Estimated by a model fitted to DFT

| compound | method | remark | work of separation W$_{sep}$ [J/m2] |
|---|---|---|---|
| I4/mmm Ba$_2$PbO$_4$(110) covered by Pm-3m NiAl(110) | ML-r²SCAN+rVV10 | this method failed a lab check: work of separation | 2 |
| I4/mcm Ta$_2$B(211) covered by P4/mmm CoPt(001) | ML-r²SCAN+rVV10 | - | 5.6 |
| Pna2$_1$ CdP$_2$(010) covered by Pm-3m CoAl(100) | ML-r²SCAN+rVV10 | this method failed a lab check: work of separation | 3.4 |
| I4/m Zr$_5$Te$_4$(110) covered by I4$_1$md TaAs(001) | ML-r²SCAN+rVV10 | - | 2.2 |
| Cmcm HfSi$_2$(021) covered by C2/c Cu$_6$Sn$_5$(001) | ML-r²SCAN+rVV10 | - | 1.9 |
| P2$_1$/m PbTi$_3$O$_7$(001) covered by Fd-3m Si(100) | ML-r²SCAN+rVV10 | - | 1.8 |
| Fd-3m NdPt$_2$(110) covered by Pm-3m LaMg(110) | ML-r²SCAN+rVV10 | - | 2.9 |
| P6$_3$/mmc MoTe$_2$(0001) covered by Pm-3m TbZn(100) | ML-r²SCAN+rVV10 | this method failed a lab check: work of separation | 1.7 |